Surrogate-model predictions

A complex of the Ga_N substitutional defect and the Ti_Al substitutional defect at nearest-neighbour separation in wurtzite AlN was studied in ML-predicted HSE06, where its binding energy (positive if they attract) (Ga_N(0) + Ti_Al(0) → Ga_N–Ti_Al(0)) equals 1.68 eV.